Compound  Space group  Case  Method  Remark  E(0/+1) - E_VBM [eV]
ZnSe  F-43m  Zn on Se's site  ML-r2SCAN with HSE06 band edges  further charges may be stable  1.57